Calculated results with some random noise added

monoclinic HfO2, complex of La on the Hf sublattice and Ta on the Hf sublattice at nearest-neighbour separation
functional: approximate HSE06
pair binding energy (La_Hf(-1) + Ta_Hf(-1) → La_Hf–Ta_Hf(-2)): 0.53 eV